| Formula | Symmetry | System | Method | Remark | Result |
|---|---|---|---|---|---|
| monoclinic CaWO4 (calcium wolframate) | C2/c | Ca interstitial (Ca_i) | an ML model of the study of a defect (r2SCAN, against HSE06's band edges) | further charges may be stable | defect formation energy E_f (EF at midgap, most favorable chemical potentials) 1.76 eV |
| Ga2O3 | C2/m | Zr on Ga's site, in the growth that favours it most | ML-r2SCAN with HSE06 band edges | further charges may be stable | E_form (EF at midgap) -0.63 eV |
| orthorhombic Bi2CuAlS5 | Cmc21 | Ni substitutional on Al (Ni_Al) | an ML model of the study of a defect (r2SCAN+rVV10, against HSE06's band edges, with one trapped carrier's self-interaction removed) | further charges may be stable | defect formation energy E_f (EF at midgap, most favorable chemical potentials) 0.16 eV |
| K7CuSb2O9 | Cmcm | Sr on K's site, in the growth that favours it most | ML-r2SCAN with HSE06 band edges | further charges may be stable | E_form (EF at midgap) 0.51 eV |
| orthorhombic MgB7 (magnesium heptaboride) | Imma | Si substitutional on B (Si_B) | an ML model of the study of a defect (r2SCAN, against HSE06's band edges) | further charges may be stable | defect formation energy E_f (EF at midgap, most favorable chemical potentials) 1.69 eV |
| monoclinic Li3PaS4 | P2/c | P substitutional on S (P_S) | an ML model of the study of a defect (r2SCAN, against HSE06's band edges) | further charges may be stable | defect formation energy E_f (EF at midgap, most favorable chemical potentials) 1.61 eV |
| CaTl4Bi2Au6Se9 | Pm | Se vacancy, in the growth that favours it most | ML-r2SCAN with HSE06 band edges | further charges may be stable | E_form (EF at midgap) 1.22 eV |
| monoclinic Li2GeS3 (lithium metathiogermanate) | Cc | S interstitial (S_i), under the most favorable growth conditions for the defect | ML-r2SCAN with HSE06 band edges | further charges may be stable | E_form (EF at midgap) 1.40 eV |
| triclinic Sc11V3O24 | P1 | Sr substitutional on Sc (Sr_Sc) | an ML model of the study of a defect (r2SCAN, against HSE06's band edges, with one trapped carrier's self-interaction removed) | further charges may be stable | defect formation energy E_f (EF at midgap, most favorable chemical potentials) 1.91 eV |
| orthorhombic SrB2O4 (strontium metaborate) | Pbcn | Co substitutional on B (Co_B), under the most favorable growth conditions for the defect | ML-r2SCAN with HSE06 band edges | further charges may be stable | E_form (EF at midgap) 1.55 eV |
| tetragonal Ti2Pd2GaSb | I-42d | O substitutional on Sb (O_Sb), under the most favorable growth conditions for the defect | ML-r2SCAN with HSE06 band edges | further charges may be stable | E_form (EF at midgap) 5.23 eV |
| cubic ZnMn3Te4 | P-43m | interstitial H (H_i) | an ML model of the study of a defect (r2SCAN+rVV10, against HSE06's band edges) | further charges may be stable | defect formation energy E_f (EF at midgap, most favorable chemical potentials) 1.67 eV |
| Mg4TeSe3 | P-43m | Mn on Mg's site | an ML model of the study of a defect (r2SCAN+rVV10, against HSE06's band edges, with one trapped carrier's self-interaction removed) | further charges may be stable | defect formation energy E_f (EF at midgap, most favorable chemical potentials) 0.03 eV |
| rhombohedral ZnGeO3 (zinc metagermanate) | R3c | interstitial Ru (Ru_i) | an ML model of the study of a defect (r2SCAN, against HSE06's band edges) | further charges may be stable | defect formation energy E_f (EF at midgap, most favorable chemical potentials) 3.91 eV |
| tetragonal In2GeTe | I-42d | interstitial B (B_i), under the most favorable growth conditions for the defect | ML-r2SCAN+rVV10 with HSE06 band edges | further charges may be stable | E_form (EF at midgap) 3.21 eV |
| hexagonal AgCuAl2O4 | P-6m2 | Br substitutional on O (Br_O), under the most favorable growth conditions for the defect | ML-r2SCAN with HSE06 band edges | further charges may be stable | E_form (EF at midgap) 4.79 eV |
| orthorhombic Sc2MoO6 | Pbcn | Zr substitutional on Sc (Zr_Sc), under the most favorable growth conditions for the defect | ML-r2SCAN with HSE06 band edges | further charges may be stable | E_form (EF at midgap) -0.90 eV |
| orthorhombic Zn3Ga4AgP5Se2S8 | Cmc21 | Ti substitutional on Ag (Ti_Ag), under the most favorable growth conditions for the defect | ML-r2SCAN+rVV10 with HSE06 band edges | further charges may be stable | E_form (EF at midgap) 2.40 eV |
| trigonal CsK2Ho(PO4)2 | P-3m1 | Zr substitutional on Ho (Zr_Ho), under the most favorable growth conditions for the defect | ML-r2SCAN with HSE06 band edges | further charges may be stable | E_form (EF at midgap) -0.37 eV |
| triclinic Sm2(SeO3)3 (samarium(III) selenite) | P-1 | Se interstitial (Se_i), under the most favorable growth conditions for the defect | ML-r2SCAN with HSE06 band edges | further charges may be stable | E_form (EF at midgap) 2.93 eV |
| monoclinic BaHf(PO4)2 | C2/m | N substitutional on O (N_O), under the most favorable growth conditions for the defect | ML-r2SCAN with HSE06 band edges | further charges may be stable | E_form (EF at midgap) 1.55 eV |
| SnS2 | P-3m1 | In on Sn's site, in the growth that favours it most | ML-r2SCAN+rVV10 with HSE06 band edges | further charges may be stable | E_form (EF at midgap) 0.77 eV |
| hexagonal Sr2CuCd2P3 | P63/mmc | Cu on the Cd site (Cu_Cd), under the most favorable growth conditions for the defect | ML-r2SCAN with HSE06 band edges | further charges may be stable | E_form (EF at midgap) -0.21 eV |
| triclinic CsSnSe3 | P-1 | F substitutional on Se (F_Se), under the most favorable growth conditions for the defect | ML-r2SCAN+rVV10 with HSE06 band edges | further charges may be stable | E_form (EF at midgap) 0.79 eV |
| tetragonal Th3GeO8 | I-42m | N substitutional on O (N_O) | an ML model of the study of a defect (r2SCAN, against HSE06's band edges) | further charges may be stable | defect formation energy E_f (EF at midgap, most favorable chemical potentials) 1.94 eV |
| Sr2VN3 | C2/c | N vacancy, in the growth that favours it most | ML-r2SCAN with HSE06 band edges | further charges may be stable | E_form (EF at midgap) -0.09 eV |
| Tl3MoF6 | I4/m | F vacancy, in the growth that favours it most | ML-r2SCAN with HSE06 band edges | further charges may be stable | E_form (EF at midgap) 0.74 eV |
| Sr6Y2Ga4O15 | C2 | La on Sr's site, in the growth that favours it most | ML-r2SCAN with HSE06 band edges | further charges may be stable | E_form (EF at midgap) -0.82 eV |
| GaNbO4 | P2/c | Ru on Nb's site, in the growth that favours it most | ML-r2SCAN with HSE06 band edges | further charges may be stable | E_form (EF at midgap) 0.30 eV |
| tetragonal Sr3BeSe4 | I-42m | vacant Be site (Va_Be), under the most favorable growth conditions for the defect | ML-r2SCAN with HSE06 band edges | further charges may be stable | E_form (EF at midgap) 0.30 eV |
| trigonal Y2O3 (yttrium sesquioxide) | P-3m1 | Cl substitutional on O (Cl_O), under the most favorable growth conditions for the defect | ML-r2SCAN with HSE06 band edges | further charges may be stable | E_form (EF at midgap) 0.10 eV |
| CdBeS2 | Pna21 | In on Cd's site, in the growth that favours it most | ML-r2SCAN with HSE06 band edges | further charges may be stable | E_form (EF at midgap) 0.09 eV |